Estimates, from a fitted model

Columns: ML-estimated elastic constant C13 [GPa]; ML-estimated bulk modulus B [GPa]; ML-estimated formation enthalpy [eV/atom]; ML-estimated characteristic Debye temperature [K]; ML-estimated indentation hardness [GPa]
KLiO₄W: 18 25.3 -2.38 245 2.33
Hf₀.₁₅Zr₀.₈₅: 66 94 -0.07 262 1.72
IrSi₂: 170 203 -0.50 307 9.4
Ni0.92Zn0.08O: 130 192 -1.28 585 6.5
V₅GeB₂ [I4/mcm]: 110 215 -0.65 673 17.6
Y₂WSO₅: 79 128 -3.01 384 6.4
Ga2HgF8: 43 52 -2.50 291 2.73
K₆MgS₄: 15 25.4 -1.42 263 0.88
F2: 2.7 4.01 -0.22 157 0.52
germanium carbide (GeC): 73 198 0.12 741 24.4
Hg₂In₀.₆₈Al₀.₃₂: 41 48.1 -0.06 99.9 0.86
Zr₂Pt [P6₃/mmc]: 100 142 -0.83 205 5.8
YNi2P2C [I4/mmm]: 110 157 -0.77 455 8.2
Ni5SnS2: 90 127 -0.38 333 3.27
Rb₃LaV₂O₈: 30 44.0 -2.72 279 2.65